crystal & method & remark & electron injection barrier [eV] \\
\hline
Ta(111)–ML ZrS2 interface & ML-r2SCAN+rVV10 with HSE06 band edges & this method failed a lab check & 0.61 \\
As(01-12)–ML ZrSe2 interface & ML-r2SCAN+rVV10 with HSE06 band edges & this method failed a lab check & 0.23 \\
TiN(110)–ML MoSi2N4 interface & ML-r2SCAN+rVV10 with HSE06 band edges & this method failed a lab check & -0.09 \\
TaS2–ML ZrS3 interface & ML-r2SCAN+rVV10 with HSE06 band edges & this method failed a lab check & 1.38 \\
Pd(100)–ML α-In2Se3 (octahedral In down) interface & ML-r2SCAN+rVV10 with HSE06 band edges & this method failed a lab check & -0.15 \\
Tl(10-10)–ML ZrS2 interface & ML-r2SCAN+rVV10 with HSE06 band edges & this method failed a lab check & 0.28 \\
monolayer BiOCl on Pt(111) & ML-r2SCAN+rVV10 with HSE06 band edges & this method failed a lab check & 0.49 \\
Ir(110)–ML InSe interface & ML-r2SCAN+rVV10 with HSE06 band edges & this method failed a lab check & 0.70 \\
Y(10-10)–ML SnO interface & ML-r2SCAN+rVV10 with HSE06 band edges & this method failed a lab check & 1.75 \\
Ni(111)–ML antimonene interface & ML-r2SCAN+rVV10 with HSE06 band edges & this method failed a lab check & 0.89 \\
Ti(11-20)–ML α-In2Se3 (octahedral In down) interface & ML-r2SCAN+rVV10 with HSE06 band edges & this method failed a lab check & 0.04 \\
Cu(110)–ML MoS2 interface & ML-r2SCAN+rVV10 with HSE06 band edges & this method failed a lab check & 0.49 \\
Rh(110)–ML ZrSe2 interface & ML-r2SCAN+rVV10 with HSE06 band edges & this method failed a lab check & 0.43 \\
Zn(0001)–ML HfS2 interface & ML-r2SCAN+rVV10 with HSE06 band edges & this method failed a lab check & 0.27 \\
monolayer h-BN on Td-WTe2 & ML-r2SCAN+rVV10 with HSE06 band edges & this method failed a lab check & 3.49 \\
Ag(110)–ML GeSe interface & ML-r2SCAN+rVV10 with HSE06 band edges & this method failed a lab check & 0.74 \\
Mo(111)–ML MoSSe (S side down) interface & ML-r2SCAN+rVV10 with HSE06 band edges & this method failed a lab check & 0.70 \\
monolayer α-In2Se3 (octahedral In down) on IrO2(110) & ML-r2SCAN+rVV10 with HSE06 band edges & this method failed a lab check & 0.13 \\
Sb(01-12)–ML WSSe (S side down) interface & ML-r2SCAN+rVV10 with HSE06 band edges & this method failed a lab check & 0.38 \\
TiC(100)–ML PtS2 interface & ML-r2SCAN+rVV10 with HSE06 band edges & this method failed a lab check & 0.72 \\
monolayer WSi2N4 on ZrN(100) & ML-r2SCAN+rVV10 with HSE06 band edges & this method failed a lab check & -0.05 \\
monolayer MoSi2N4 on Pt3Sn(111) & ML-r2SCAN+rVV10 with HSE06 band edges & this method failed a lab check & 0.95 \\
monolayer Sb2Te3 on Re(0001) & ML-r2SCAN+rVV10 with HSE06 band edges & this method failed a lab check & -0.36 \\
monolayer PbI2 on Ru(0001) & ML-r2SCAN+rVV10 with HSE06 band edges & this method failed a lab check & 0.02 \\
TaN(100)–ML ZrS2 interface & ML-r2SCAN+rVV10 with HSE06 band edges & this method failed a lab check & 0.36 \\
Rh(110)–ML WSSe (Se side down) interface & ML-r2SCAN+rVV10 with HSE06 band edges & this method failed a lab check & 1.08 \\
Ni(111)–ML MoSi2N4 interface & ML-r2SCAN+rVV10 with HSE06 band edges & this method failed a lab check & 0.23 \\
PdTe2–ML MoSe2 interface & ML-r2SCAN+rVV10 with HSE06 band edges & this method failed a lab check & 0.92 \\
Ti(10-10)–ML ZrNCl interface & ML-r2SCAN+rVV10 with HSE06 band edges & this method failed a lab check & -0.23 \\
W(111)–ML SnO interface & ML-r2SCAN+rVV10 with HSE06 band edges & this method failed a lab check & 1.89 \\
monolayer MoSi2N4 on TaC(100) & ML-r2SCAN+rVV10 with HSE06 band edges & this method failed a lab check & 0.01 \\
monolayer α-In2Se3 (tetrahedral In down) on Au(111) & ML-r2SCAN+rVV10 with HSE06 band edges & this method failed a lab check & 0.56 \\